compound	symmetry	system	functional	remark	result
VP$_{2}$O$_{4}$Cl$_{7}$	No. 2	-	ML-r2SCAN+rVV10	-	electron effective mass m* 19.0 m_e
TlCa7YCu7F32	P2	-	ML-r2SCAN+U	-	formation enthalpy -3.14 eV per atom
In$_{0.1875}$Al$_{0.8125}$As$_{0.1875}$Sb$_{0.8125}$–InAsP (25% P) heterointerface grown on InP(001)	-	-	ML-HSE06+SOC	this method failed a lab check	conduction band offset (InAs$_{0.75}$P$_{0.25}$ relative to In$_{0.1875}$Al$_{0.8125}$As$_{0.1875}$Sb$_{0.8125}$) -0.95 eV
B22P4S3	C2/m	Ho on P's site	ML-r2SCAN with HSE06 band edges	further charges may be stable; 4f levels left out	(0/+) level relative to the valence band maximum 0.96 eV
InAlP$_{2}$(110) contacted by Pd$_{2}$Ge	-	-	ML-r2SCAN	-	interfacial energy 0.79 J m⁻²
Zn$_{2}$Ge$_{3}$O$_{8}$	No. 186	-	ML-r2SCAN	-	electron effective mass m* 0.28 m_e
P6$_{3}$mc AlN(10$\bar{1}$0) on Cmcm BaPdS$_{2}$(010)	-	-	ML-r2SCAN+rVV10	this method failed a lab check	separation work 0.98 J m⁻²
TeS$_{5}$	No. 5	-	ML-r2SCAN and r2SCAN+rVV10	-	clamped-ion dielectric permittivity ε(∞) 7.05
GaAsSb (68.75% Sb)–AlPSb (25% Sb) heterointerface grown on AlAs(001)	-	-	ML-HSE06+SOC	this method failed a lab check	valence band offset (GaAs$_{0.3125}$Sb$_{0.6875}$ relative to AlP$_{0.75}$Sb$_{0.25}$) 1.18 eV
Nd$_{2}$B$_{5}$	No. 15	-	ML-r2SCAN	-	shear modulus G 75 GPa
amorphous Si78Ti22 oxynitride with 40% N	-	-	ML-r2SCAN	a learned potential made the glass	energy of formation per atom -2.11 eV per atom
CoFeSi	No. 62	interchange of one Co atom and one Fe atom, charge: 0	ML-r2SCAN	-	energy required to interchange two atoms on nearby lattice sites 0.12 eV
(10$\bar{1}$1) V$_{3}$CrN$_{4}$ surface	No. 187	-	ML-RPBE	-	RPBE adsorption energy of H -0.79 eV
(0 1 2) InBa$_{2}$Sb$_{2}$F surface	No. 19	-	ML-r2SCAN+rVV10	-	valence band maximum below the vacuum level 3.84 eV
(10$\bar{1}$0) MnGeTeO$_{6}$ surface	No. 150	-	ML-r2SCAN	-	specific surface energy 1.17 J m⁻²
(1 1 2) Pt$_{9}$Sn$_{22}$Cu$_{2}$Ba surface	No. 107	-	ML-r2SCAN	-	specific surface energy 0.69 J m⁻²